Estimates, from a fitted model

For each compound: ML-estimated average atomic volume [Å³]; ML-estimated enthalpy of formation [eV/atom]; ML-estimated volume modulus [GPa]; ML-estimated Debye temperature [K]
Y3Ir0.4Rh1.6Ge3 19.77 -0.98 109 320
V2Zn3La3SbO14 13.23 -2.71 115 400
Cr2.7Mo0.3B4 8.36 -0.43 252 870
C2SeNOF 16.34 -0.45 8.8 180
CsCr2BAlHO9 13.89 -2.25 37.5 350
Si20PH20S12O4F6 17.30 -0.82 13.0 270
Ga3Co2Sr 17.78 -0.36 78 320
Tm2S2Pb 24.3 -1.74 61 190
La4Zn3MoO12 13.00 -2.88 137 400
CaNi2Al2H14 [Pnc2] 8.43 -0.12 46.0 560
Cr3Cs2I2F6 22.2 -2.40 25.2 180
ErAl9Ni2.7Pd0.3 16.14 -0.49 109 520
K2Ti4S9 22.1 -1.50 37.7 280
Ni5Se4Cl2O12 13.84 -1.09 58 360
LiNb0.05Ta0.95O3 10.57 -2.93 137 500
Li2CdTe4Ge 30.1 -0.57 30.0 180